Properties predicted by machine learning for known or invented materials.

| Compound | Symmetry | Method | Predicted band-gap energy [eV] |
|---|---|---|---|
| BaSi2O2N2 | P21/c | ML-HSE06 | 4.8 |